Surrogate-model predictions

Q: What does ML-r²SCAN+rVV10 give for a cubic ScPt (110)/cubic ZnAl2S4 (110) junction (remark: this method failed a lab check: work of separation)?
A: The work of separation (WoS) is 1.3 J/m^2.

Task: estimate the ML-r²SCAN+rVV10 result for an orthorhombic Cu3Al (001)/orthorhombic Ca2SnO4 (111) junction (remark: this method failed a lab check: work of separation).
Answer: work of separation (WoS) 1.8 J/m^2

Q: What does ML-r²SCAN+rVV10 give for an orthorhombic Pb3O4 (100)/cubic Ca3SnO (110) junction?
A: The work of separation (WoS) is 1.7 J/m^2.

Task: estimate the ML-r²SCAN+rVV10 result for Co (0001) on a CrB-type NbB (111) substrate (remark: this method has passed no lab check, and failed one on pairs that react).
Answer: interfacial cleavage energy 4.5 J/m^2

Task: estimate the ML-r²SCAN+rVV10 result for a tetragonal HfH2 (101)/tetragonal Bi2O2Se (112) junction (remark: this method failed a lab check: work of separation).
Answer: work of separation (WoS) 1.3 J/m^2

Q: What does ML-r²SCAN+rVV10 give for a cubic TiRu (100)/hexagonal Nb3Te4 (10-10) junction?
A: The work of separation (WoS) is 2.4 J/m^2.

Q: What does ML-r²SCAN+rVV10 give for a cubic Rh (111)/cubic MgPd (111) junction?
A: The work of separation (WoS) is 3.4 J/m^2.

Q: What does ML-r²SCAN+rVV10 give for a cubic YPt3 (110)/cubic Cu (100) junction?
A: The work of separation (WoS) is 3.7 J/m^2.

Q: What does ML-r²SCAN+rVV10 give for a hexagonal Ta2GaC (0001)/orthorhombic PbO (100) junction (remark: this method failed a lab check: work of separation)?
A: The work of separation (WoS) is 1.2 J/m^2.

Q: What does ML-r²SCAN+rVV10 give for a cubic BaZrO3 (110)/orthorhombic GdAlO3 (100) junction?
A: The work of separation (WoS) is 1.8 J/m^2.

Q: What does ML-r²SCAN+rVV10 give for Im-3m Fe(100) on Fm-3m CoSi2(111)?
A: The work of separation (WoS) is 3.9 J/m^2.

Q: What does ML-r²SCAN+rVV10 give for a trigonal CaZn2As2 (0001)/cubic CsF (100) junction?
A: The work of separation (WoS) is 0.4 J/m^2.

Task: estimate the ML-r²SCAN+rVV10 result for a tetragonal Mo5Ge3 (101)/hexagonal Pd2Si (11-21) junction.
Answer: work of separation (WoS) 3.5 J/m^2

Task: estimate the ML-r²SCAN+rVV10 result for Pm-3m SrZrO3(110) on Fd-3m Mg2GeO4(110).
Answer: work of separation (WoS) 3.2 J/m^2

Task: estimate the ML-r²SCAN+rVV10 result for a hexagonal LaGa2 (10-11)/cubic Cu2O (110) junction (remark: this method failed a lab check: work of separation).
Answer: work of separation (WoS) 2.5 J/m^2

Task: estimate the ML-r²SCAN+rVV10 result for a tetragonal MnPt (101)/orthorhombic CrB (010) junction.
Answer: work of separation (WoS) 4.3 J/m^2

Task: estimate the ML-r²SCAN+rVV10 result for a cubic Ir3Ge7 (100)/tetragonal AuBr (001) junction (remark: this method failed a lab check: work of separation).
Answer: work of separation (WoS) 0.5 J/m^2

Task: estimate the ML-r²SCAN+rVV10 result for a tetragonal HgCdTe2 (001) [zincblende (100)]/tetragonal PdS (001) junction.
Answer: work of separation (WoS) 0.7 J/m^2

Task: estimate the ML-r²SCAN+rVV10 result for an orthorhombic PtO2 (010)/tetragonal SnO2 (110) junction.
Answer: work of separation (WoS) 2 J/m^2

Task: estimate the ML-r²SCAN+rVV10 result for a rhombohedral LaCuO2 (01-12)/monoclinic Gd3BiO3 (100) junction.
Answer: work of separation (WoS) 1.3 J/m^2

Q: What does ML-r²SCAN+rVV10 give for Cmmm Ta5B6(010) on P21 HfZrO4(001) [ferroelectric hafnia (100)] (remark: this method failed a lab check: work of separation)?
A: The work of separation (WoS) is 1.6 J/m^2.

Task: estimate the ML-r²SCAN+rVV10 result for a cubic GdSb (100)/cubic LaMg (100) junction.
Answer: work of separation (WoS) 1.9 J/m^2

Task: estimate the ML-r²SCAN+rVV10 result for I-43d Y2C3(100) on I4/mmm Hf3Te2(001).
Answer: work of separation (WoS) 1 J/m^2

Q: What does ML-r²SCAN+rVV10 give for a tetragonal Cu2WS4 (001)/rhombohedral B6O (01-12) junction?
A: The work of separation (WoS) is 1.3 J/m^2.

Q: What does ML-r²SCAN+rVV10 give for I-42d CuAlSe2(101) on R3m GeTe(11-20)?
A: The work of separation (WoS) is 0.6 J/m^2.

Task: estimate the ML-r²SCAN+rVV10 result for an orthorhombic Ni2Si (101)/rhombohedral NaN3 (01-12) junction (remark: this method failed a lab check: work of separation).
Answer: work of separation (WoS) 0.6 J/m^2

Task: estimate the ML-r²SCAN+rVV10 result for a rhombohedral Ag3AsSe3 (11-20)/orthorhombic MoO3 (100) junction.
Answer: work of separation (WoS) 0.3 J/m^2

Task: estimate the ML-r²SCAN+rVV10 result for a cubic NaBr (100)/orthorhombic SrHfO3 (101) junction.
Answer: work of separation (WoS) 1 J/m^2

Task: estimate the ML-r²SCAN+rVV10 result for Pm-3m Ti3AlN(110) on Pm-3m MgAu(110).
Answer: work of separation (WoS) 2.8 J/m^2

Task: estimate the ML-r²SCAN+rVV10 result for Pm-3m Fe4N(100) on Pm-3m FeNi3(100).
Answer: work of separation (WoS) 5.3 J/m^2

Q: What does ML-r²SCAN+rVV10 give for a hexagonal AuSn (0001)/orthorhombic AuSn4 (001) junction?
A: The work of separation (WoS) is 1.6 J/m^2.

Q: What does ML-r²SCAN+rVV10 give for a cubic LaMg2 (111)/rhombohedral Pt2Te3 (0001) junction?
A: The work of separation (WoS) is 1.5 J/m^2.